## (HfO2)0.82(SiO2)0.18 glass
ML-r²SCAN+rVV10 results
remark: a learned potential made the glass
Young's modulus: 133 GPa